According to ML-r2SCAN, Al9In8CuPd3Pt3 (P-3m1) has an elastic modulus c44 of 35.3 GPa.
At the ML-r2SCAN level, hexagonal SrMgAl₄ (P6/mmm) shows an elastic modulus c44 of 26.1 GPa.
At the ML-r2SCAN level, tetragonal CaLa₃Pt₄ (P4/mmm) shows an elastic modulus c44 of 22.0 GPa.
At the ML-r2SCAN+rVV10 level, tetragonal Ca₄ZrAs₄ (P4₂/nmc) shows an elastic modulus c44 of 20.2 GPa.
At the ML-r2SCAN+rVV10 level, triclinic Sn₃(P₂O₇)₂ (P1̄) shows an elastic modulus c44 of 31.5 GPa.
According to ML-r2SCAN, monoclinic Sc₆CoP₂S₃ (C2/m) has an elastic modulus c44 of 78.7 GPa.
At the ML-r2SCAN level, orthorhombic gold monosulfide (Cccm) shows an elastic modulus c44 of 10.0 GPa.
At the ML-r2SCAN level, hexagonal Hf₂Nb₂Ga₃W (P6̄m2) shows an elastic modulus c44 of 85.6 GPa.
According to ML-r2SCAN, AcO2 (P-1) has an elastic modulus c44 of 39.7 GPa.
According to ML-r2SCAN, trigonal Sc₂GeGa₃ (P3m1) has an elastic modulus c44 of 61.3 GPa.
According to ML-r2SCAN, ZrSc3Bi4As3Pt (P1) has an elastic modulus c44 of 35.3 GPa.
According to ML-r2SCAN+rVV10, tetragonal NaBe₂GaTe₄ (I4̄2m) has an elastic modulus c44 of 18.5 GPa.
At the ML-r2SCAN level, rhombohedral Sc₂Zn₁₆Ge (R3m) shows an elastic modulus c44 of 55.0 GPa.
At the ML-r2SCAN level, orthorhombic MoMn₂Ge (Ama2) shows an elastic modulus c44 of 80.2 GPa.
According to ML-r2SCAN, orthorhombic Ni₂AuZn₈ (Cmcm) has an elastic modulus c44 of 48.9 GPa.
According to ML-r2SCAN, cubic MgZr₈V₈Pd₇ (F4̄3m) has an elastic modulus c44 of 56.2 GPa.